Surrogate-model predictions

HfO2 [Pca21], Ni at a site normally held by Hf adjacent to one Ca atom in place of a host Hf atom by ML-HSE06 -> binding energy (positive if they attract) (Fermi level at mid-gap) -0.38 eV
monoclinic ZrO2, Se_O substitutional defect in the first coordination shell of an empty O lattice site by ML-HSE06 -> binding energy (positive if they attract) (Se_O(0) + v_O(+2) → Se_O–v_O(+2)) 1.04 eV
zinc-blende ZnSe, Li on Zn's site next to Nb on Zn's site by ML-estimated HSE06 -> binding energy when E_F lies at mid-gap 0.44 eV
cuprite Cu2O, extra F atom between lattice sites adjacent to C on the Cu sublattice by ML-estimated HSE06 -> binding energy, neutral complex from neutral partners 2.39 eV
rutile GeO2, Cu_i defect immediately neighbouring an interstitial Be atom by ML-HSE06 -> binding energy for E_F pinned at mid-gap -0.31 eV
4H-SiC [P63mc], As on C's site next to interstitial Si by ML-estimated HSE06 -> defect-pair binding energy for As_C(+1) + Si_i(-1) → As_C–Si_i(0) 0.49 eV
hexagonal La2O3 [P-3m1], Zn on La's site next to interstitial H by ML-predicted HSE06 -> energy lowering upon pairing, Zn_La(0) + H_i(+1) → Zn_La–H_i(+1) 0.68 eV
alpha-BeO, complex of Li occupying one Be site and Te substituting for O at nearest-neighbour separation by ML-HSE06 -> binding energy for Li_Be(0) + Te_O(+2) → Li_Be–Te_O(+2) 3.22 eV
zinc-blende AlAs [F-43m], nearest-neighbor pair of a Co interstitial and a Co_i interstitial by ML-predicted HSE06 -> binding energy of the pair in charge state +1 0.21 eV
Si-I, N occupying one Si site as a nearest neighbour of the Cu interstitial by surrogate HSE06 -> complex binding energy, N_Si(-1) + Cu_i(+1) → N_Si–Cu_i(0) 1.51 eV
HfZrO4 [Pc], complex of boron substituting for zirconium and yttrium on the zirconium site, an ordered alloy by estimated HSE06 -> binding energy (positive if they attract) (B_Zr(-3) + Y_Zr(-1) → B_Zr–Y_Zr(-4)) -0.19 eV
sinoite (Si2N2O), nearest-neighbour pair of the Y-on-Si substitution and Ga at a site normally held by Si by ML-estimated HSE06 -> binding energy (positive if they attract) (Fermi level at the conduction band's bottom) -0.79 eV